| Compound | Symmetry | Theory | Enthalpy of formation [eV/atom] |
|---|---|---|---|
| monoclinic Sr(AlF4)2 | C2/m | ML-DFT-r2SCAN | -3.88 |